Estimated by a model fitted to DFT

Calculations on a trigonal Hf2N2S(0001)/cubic Cs2PtCl6(111) stack with ML-r2SCAN+rVV10 yield a work of separation of 0.44 J/m².
With ML-r2SCAN+rVV10, we obtain for a rhombohedral Sr3P2O8(01-12)/monoclinic Sr2B2O5(101) stack a work of separation of 1.21 J/m².
With ML-r2SCAN+rVV10, we obtain for a hexagonal NbAu2(10-10)/tetragonal Hf3Si2(100) stack a work of separation of 4.81 J/m².
With ML-r2SCAN+rVV10, we obtain for a tetragonal TiGa3(001)/cubic K2O(110) stack (remark: this method failed a lab check: work of separation) a work of separation of 1.35 J/m².
Calculations on a hexagonal Nb3S4(10-10)/cubic InP(110) stack with ML-r2SCAN+rVV10 (remark: this method failed a lab check: work of separation) yield a work of separation of 1.18 J/m².
Calculations on R-3m AgScO2(0001) on Pbam Ca2SnO4(010) with ML-r2SCAN+rVV10 yield a work of separation of 2.07 J/m².
With ML-r2SCAN+rVV10, we obtain for a tetragonal Sn(101)/hexagonal Y5Ge3(10-10) stack a work of separation of 2.17 J/m².
With ML-r2SCAN+rVV10, we obtain for a bcc W(100)/orthorhombic CaCl2(100) stack (remark: this method failed a lab check: work of separation) a work of separation of 0.78 J/m².
Calculations on a hexagonal NbB2(0001)/tetragonal MgF2(101) stack with ML-r2SCAN+rVV10 (remark: this method failed a lab check: work of separation) yield a work of separation of 1.14 J/m².
Calculations on Be(0001) bonded to HfN(001) (rock salt type) with ML-r2SCAN+rVV10 (remark: this method has passed no lab check, and failed one on pairs that react) yield a work of separation of 2.63 J/m².
With ML-r2SCAN+rVV10, we obtain for Fm-3m Cu(110) on P63/mmc Co(10-10) a work of separation of 3.19 J/m².
Calculations on an orthorhombic Fe3Al2Si4(001)/hexagonal CaAgAs(10-10) stack with ML-r2SCAN+rVV10 (remark: this method failed a lab check: work of separation) yield a work of separation of 2.21 J/m².
With ML-r2SCAN+rVV10, we obtain for a tetragonal ZrAl3(101)/TaN(11-20) (P-62m) stack a work of separation of 2.74 J/m².
Calculations on Pm-3m HoHg(110) on P21/m ZrSe3(001) with ML-r2SCAN+rVV10 (remark: this method failed a lab check: work of separation) yield a work of separation of 1.99 J/m².
Calculations on Fd-3m YNi2(110) on I41/a CaZnF4(001) with ML-r2SCAN+rVV10 (remark: this method failed a lab check: work of separation) yield a work of separation of 1.88 J/m².
With ML-r2SCAN+rVV10, we obtain for P-3m1 Pr2O3(0001) on P63/mmc TlInS2(0001) a work of separation of 0.33 J/m².
Calculations on a cubic MgAu(110)/CsCl-type NdCd(111) stack with ML-r2SCAN+rVV10 yield a work of separation of 1.72 J/m².
With ML-r2SCAN+rVV10, we obtain for Fm-3m ZrB12(110) on F-43m CdS(110) (remark: this method failed a lab check: work of separation) a work of separation of 1.64 J/m².
With ML-r2SCAN+rVV10, we obtain for an orthorhombic Ag3Sn(100)/tetragonal CuAl2(101) stack a work of separation of 1.85 J/m².
With ML-r2SCAN+rVV10, we obtain for P6/mmm YB2(10-11) on Fm-3m Mg2Sn(110) (remark: this method failed a lab check: work of separation) a work of separation of 1.75 J/m².
Calculations on a tetragonal Ti5Te4(110)/orthorhombic Co2Si(100) stack with ML-r2SCAN+rVV10 yield a work of separation of 2.79 J/m².
Calculations on a hexagonal Tc(10-11)/rhombohedral MgCN2(11-20) stack with ML-r2SCAN+rVV10 (remark: this method failed a lab check: work of separation) yield a work of separation of 1.34 J/m².
With ML-r2SCAN+rVV10, we obtain for a hexagonal WSe2(0001)/cubic Mg2Sn(111) stack a work of separation of 0.39 J/m².
Calculations on a hexagonal LiPd(0001)/hexagonal Ta3AlC2(0001) stack with ML-r2SCAN+rVV10 yield a work of separation of 4.1 J/m².